Surrogate-model predictions

When Pnma CaZrO3(100) on I-42d CuBSe2(101) is calculated with ML-predicted r2SCAN+rVV10, the W_sep is 1.07 J m-2.

We ran ML-predicted r2SCAN+rVV10 on TlInS₂ (0001) [P6₃/mmc] with a CaF₂ (111) [Fm-3m] overlayer and found that its W_sep is 0.23 J m-2.

When MoSi₂ (001) [I4/mmm] with a MoO₂ (010) [P2₁/c] overlayer is calculated with ML-predicted r2SCAN+rVV10, the W_sep is 1.85 J m-2.

We ran ML-predicted r2SCAN+rVV10 on BiAlO₃ (11-20) [R3c] with a CuAl (10-1) [C2/m] overlayer (remark: this method failed a lab check: work of separation) and found that its W_sep is 2.07 J m-2.

When Ru (10-10) [P6₃/mmc] with a MoC (10-10) [P-6m2] overlayer is calculated with ML-predicted r2SCAN+rVV10, the W_sep is 5.59 J m-2.

We ran ML-predicted r2SCAN+rVV10 on AgInSe₂ (101) [I-42d] with a Nb₆C₅ (110) [C2/m] overlayer (remark: this method failed a lab check: work of separation) and found that its W_sep is 2.25 J m-2.

We ran ML-predicted r2SCAN+rVV10 on Ir₂P (100) [Fm-3m] with a Co₂FeAl (110) [Fm-3m] overlayer and found that its W_sep is 5.28 J m-2.

When Ba₂ZrO₄ (001) [I4/mmm] with a Cu₃TaTe₄ (100) [P-43m] overlayer is calculated with ML-predicted r2SCAN+rVV10, the W_sep is 0.82 J m-2.

When Sr(001) on TaN(110) (rock salt structure) is calculated with ML-predicted r2SCAN+rVV10 (remark: this method has passed no lab check, and failed one on pairs that react), the W_sep is 2.48 J m-2.

When a Pb (111)/BaWO₄ (101) (scheelite structure) stack is calculated with ML-predicted r2SCAN+rVV10 (remark: this method failed a lab check: a work of adhesion's change between two substrates), the W_sep is 0.38 J m-2.

We ran ML-predicted r2SCAN+rVV10 on Zr(0001) on HfO2(111) (baddeleyite structure) (remark: this method failed a lab check: a work of adhesion's change between two substrates) and found that its W_sep is 2.12 J m-2.

We ran ML-predicted r2SCAN+rVV10 on SrMg₂N₂ (10-11) [P-3m1] with a Co (100) [Fm-3m] overlayer (remark: this method failed a lab check: work of separation) and found that its W_sep is 0.94 J m-2.

When MoC (10-10) [P-6m2] with an IrO₂ (110) [P4₂/mnm] overlayer is calculated with ML-predicted r2SCAN+rVV10, the W_sep is 2.66 J m-2.

When P-6m2 NbN(10-12) on P63/mmc LaSeF(10-10) is calculated with ML-predicted r2SCAN+rVV10 (remark: this method failed a lab check: work of separation), the W_sep is 1.59 J m-2.

We ran ML-predicted r2SCAN+rVV10 on Li(110) on Ti-ended Ti2GaC(0001) (211 MAX structure) (remark: this method has passed no lab check, and failed one on pairs that react) and found that its W_sep is 2.05 J m-2.

We ran ML-predicted r2SCAN+rVV10 on a Ni (111)/Si₂N₂O (110) (sinoite structure) stack (remark: this method failed its lab check) and found that its W_sep is 2.12 J m-2.